Estimated by a model fitted to DFT

rhombohedral LaAlO3, 1NN complex of a vacancy on the La sublattice with interstitial Fe | estimated HSE06 | E_B (neutral): 9.34 eV
zinc-blende GaP (F-43m), Ba atom occupying a Ga site paired with a Na interstitial | ML-predicted HSE06 | charge-neutral pair binding energy: 2.35 eV
YF3, 0 state of Cd atom at an interstitial site, orthorhombic | ML-estimated r2SCAN | migration barrier: 0.61 eV
silicon, complex of an interstitial Si atom and the H_i defect at nearest-neighbour separation | estimated HSE06 | E_B (neutral): 2.33 eV
Y3Al5O12 (Ia-3d), interstitial Sn [+2], garnet | ML-estimated r2SCAN | hopping barrier for long-range diffusion: 1.17 eV
θ-Al2O3, Hf on Al's site next to interstitial Cu | estimated HSE06 | pair binding energy at total charge 0: 1.58 eV
C, Li(C) diffusing via V(C) with charge +1, diamond-cubic | ML-predicted HSE06 | kinetic barrier to long-range diffusion: 7 eV
ceria (CeO2) (Fm-3m), nearest-neighbour configuration of the C_Ce substitutional defect and Mo occupying one Ce site | ML-HSE06 | binding energy for C_Ce(-2) + Mo_Ce(-2) → C_Ce–Mo_Ce(-4): 0.85 eV
4H-SiC (P63mc), O interstitial directly beside Cl occupying one Si site | ML-HSE06 (remark: shallow levels aren't counted) | transition level above valence band (0/-1): 2.72 eV
hafnon, HfSiO4, substitutional iron on the silicon sublattice paired with interstitial cobalt | ML-predicted HSE06 (remark: shallow levels aren't counted) | E(0/-1) − E_VBM: 4.35 eV
crystalline InGaZnO4, with Ga and Zn ordered in rows, Hf on In's site next to Na on Zn's site | ML-HSE06 (remark: shallow levels aren't counted) | (+1/0) level measured from the valence band maximum: 0.15 eV
α-GaN, complex of a Ge_Ga substitution and Ta at a Ga site | surrogate HSE06 | complex binding energy for total charge +2: -0.38 eV
wurtzite BeO, nearest-neighbour pair of Ag occupying one Be site and the C_Be substitutional defect | ML-predicted HSE06 (remark: shallow levels aren't counted) | location of ε(-3/-5) above the valence band edge: 9.09 eV
β-Ga2O3, one As atom in place of a host O atom directly beside Ta occupying one Ga site | ML-estimated HSE06 (remark: shallow levels aren't counted) | E(+5/+3) − E_VBM: 1.19 eV
monoclinic HfO2 (P21/c), Na on Hf's site next to interstitial Cr | surrogate HSE06 (remark: shallow levels aren't counted) | ε(-2/-3) above the valence band maximum: 4.67 eV
MgO (Fm-3m), Fe substituting Mg and migrating via a Mg vacancy, q = 0, rock-salt | estimated r2SCAN | migration barrier: 2.82 eV
A-type La2O3, substitutional Si on the La site adjacent to one Si atom in place of a host La atom | ML-estimated HSE06 (remark: shallow levels aren't counted) | ε(+2/0) above the valence band maximum: 4.44 eV
2H-WS2 (P63/mmc), vacant S site beside Al replacing a W atom | ML-estimated HSE06 | binding energy with pair and constituents neutral: 0.42 eV
rutile TiO2, complex of P occupying one O site and the B-on-Ti substitution at nearest-neighbour separation | ML-HSE06 | pair binding energy (B_Ti(-1) + P_O(+5) → B_Ti–P_O(+4)): 2.39 eV
ZB GaAs, nearest-neighbor pair of tantalum on the gallium site and iodine on the arsenic site | ML-predicted HSE06 (remark: shallow levels aren't counted) | energy of the +2/0 transition above the valence band top: 1.2 eV
cuprite Cu2O, interstitial Si atom, q = +4 | ML-predicted r2SCAN | migration enthalpy: 1.15 eV
CdTe (F-43m), migration of interstitial niobium, zinc-blende, charge +1 | estimated HSE06 | diffusion barrier: 1.04 eV
Sc2O3 (Ia-3), vacancy-mediated Be diffusion, bixbyite, on Sc's site, paired with a vacancy of Sc, charge -4 | ML-predicted r2SCAN | migration enthalpy: 1.96 eV
2H-MoS2 (P63/mmc), Be at a site normally held by Mo immediately neighbouring the Cl interstitial | ML-predicted HSE06 (remark: shallow levels aren't counted) | transition level above valence band (0/-1): 0.27 eV